Machine-learning estimates, not calculations

Compound; Symmetry; Case; Theory; Remark; Result
ordered Hf0.5Zr0.5O2; Pc; Br_O-S_O complex, alloy with ordered site occupancy; surrogate DFT-HSE06; shallow levels aren't counted; (+1/-1) charge transition level above the VBM 4.94 eV
monoclinic HfO2; P21/c; K on Hf's site next to Si on Hf's site; surrogate DFT-HSE06; shallow levels aren't counted; (0/-1) charge transition level above the VBM 1.11 eV
sapphire (Al2O3); -; Cd_Al-O_i complex; ML-predicted DFT-HSE06; shallow levels aren't counted; (0/-1) charge transition level above the VBM 1.89 eV
c-Si; -; Cr_i-Cr_i complex; ML-predicted DFT-HSE06; shallow levels aren't counted; (+2/+1) charge transition level above the VBM 0.51 eV